# Machine-learning estimates for real and hypothetical materials (not calculations)

Hg solute in Ni at 550 K by ML-r²SCAN -> ΔG$_{seg}$ at grain boundaries -0.81 eV
Si(111)–FeAl interface by ML-r²SCAN -> interfacial energy γ 0.48 J m⁻²
SiGe (Ge fraction 0.3125)/SiGe (Ge fraction 0.4375) heterojunction, (110) orientation, at the in-plane lattice constant of Si$_{0.75}$Ge$_{0.25}$ by ML-HSE06 + spin-orbit coupling (remark: this method failed a lab check) -> electron barrier from Si$_{0.6875}$Ge$_{0.3125}$ into Si$_{0.5625}$Ge$_{0.4375}$ 0.05 eV
glassy Si–Al–Y–O–N (20.3 at.% Si, 9.7 at.% Al, 9 at.% Y, 45.8 at.% O and 15.3 at.% N) by ML-r2SCAN+rVV10 (remark: a learned potential made the glass) -> Young modulus 123 GPa
Re(0001) on BiOCl(001) (matlockite structure) by ML-r2SCAN+rVV10 with HSE06 band edges -> barrier height Φ$_{Bn}$ -0.06 eV
orthorhombic B$_{2}$IrMn in Amm2 by ML-r²SCAN -> formation energy from the elements -0.28 eV per atom
glassy SiAsSeS (atomic ratio Si:As:Se:S = 17:15:45:23) by ML-HSE06 (remark: a learned potential made the glass) -> predicted E$_{g}$ (without band tails) 2.76 eV
triclinic CoNiSe$_{6}$ in P-1 by ML-optB86b-vdW -> formation energy from the elements -0.18 eV per atom
orthorhombic CaGa$_{2}$Pt in Cmcm, Ga/Pt site exchange, charge: 0 by ML-r²SCAN -> antisite pair formation energy (nearby sites) 1.16 eV
amorphous Ti52Fe48 oxide by ML-r2SCAN with HSE06's shift (remark: a learned potential made the glass; this method failed a lab check) -> predicted band gap energy by the Tauc method 3.90 eV
monoclinic Bi$_{2}$O$_{6}$U in C2/c by ML-r²SCAN -> compression modulus 68 GPa
MgY2O4 in Cmce by ML-HSE06 -> predicted band-gap energy 4.66 eV
Tb5Sb4Te in Immm by ML-r²SCAN -> formation energy from the elements -1.47 eV per atom
trigonal BaNi$_{2}$P$_{2}$Sr in P-3m1 by ML-r²SCAN -> plasma frequency 4.23 eV
YOF(0001) (R-3m) covered by ScAl$_{3}$C$_{3}$(0001) (P6$_{3}$/mmc), lattice match 3 by ML-r2SCAN+rVV10 with HSE06 band edges -> hole barrier from ScAl$_{3}$C$_{3}$ into YOF 5.62 eV
F-43m InAs(111)A on Fm-3m CdF2(111), fit 2 by ML-r2SCAN+rVV10 (remark: this method failed a lab check) -> W$_{sep}$ 0.68 J m⁻²
non-crystalline CoZrP (atomic ratio Co:Zr:P = 73:13:14) by ML-r²SCAN (remark: a learned potential made the glass; the modulus is about 15% above a fully relaxed glass's) -> Young modulus 153 GPa
monoclinic F$_{10}$RhSb in P2$_{1}$/c by ML-r2SCAN+U+rVV10 -> shear modulus of elasticity 10.3 GPa
orthorhombic B$_{2}$O$_{3}$ in Pbcn by ML-r²SCAN -> predicted band-gap energy 7.71 eV
YCBr bilayer by ML-r2SCAN+rVV10 (remark: this method failed a lab check) -> work of separation W$_{sep}$ 0.226 J m⁻²
Ta5B6 in Fmmm, neutral Ta vacancy, Ta-rich by ML-r²SCAN -> formation energy E$_{f}$ 2.55 eV
cubic Na$_{3}$O$_{12}$Sc$_{2}$V$_{3}$ in Ia-3d by ML-r²SCAN -> valence-band hole effective mass 4.1 m₀
TlSnF4 in P21/c by ML-r²SCAN -> static ε$_{r}$ 17.7
monoclinic Ca$_{3}$LiO$_{8}$SiTa in C2 by ML-r²SCAN (remark: without LO-TO splitting) -> highest phonon wavenumber at q = 0 (without LO–TO splitting) 967 1/cm